Surrogate-model predictions

monoclinic HfO2 (space group P21/c), La_Hf substitutional defect with one O atom in an interstitial position as its nearest neighbour by ML-estimated HSE06 (remark: shallow levels aren't counted) → ε(0/-1) referenced to the valence band edge 1.26 eV
alpha-Al2O3, interstitial Na atom and a vacancy on the Al sublattice side by side by surrogate HSE06 → energy released by the reaction v_Al(0) + Na_i(+1) → v_Al–Na_i(+1) 1.68 eV
silicon, palladium in place of one silicon atom paired with a chlorine atom at an interstitial site by ML-estimated HSE06 → binding energy (positive if they attract) (Pd_Si(-1) + Cl_i(0) → Pd_Si–Cl_i(-1)) 1.34 eV